compound & functional & remark & φ$_{Bn}$ [eV] \\
\hline
TiPdGe on Si(110) & ML-r²SCAN with HSE06 band edges & this method failed a lab check & 0.43 \\
HfW2 on 6H-SiC(0001) & ML-r²SCAN with HSE06 band edges & this method failed a lab check & 0.86 \\
HfZn2 on AlGaAs2(001) & ML-r²SCAN with HSE06 band edges & this method failed a lab check & 0.82 \\
Rh2Sn on InP(001) & ML-r²SCAN with HSE06 band edges & this method failed a lab check & 0.41 \\
film of TaAl$_3$ on SiGe(110) & ML-r²SCAN with HSE06 band edges & this method failed a lab check & 0.61 \\
ScAu on AlGaN2(10-10) & ML-r²SCAN with HSE06 band edges & this method failed a lab check & 1.52 \\
Gd3Si5 on Ge(111) & ML-r²SCAN with HSE06 band edges & this method failed a lab check; 4f levels left out & 0.29 \\
film of CuGa$_2$ on 3C-SiC(100) & ML-r²SCAN with HSE06 band edges & this method failed a lab check & 0.46 \\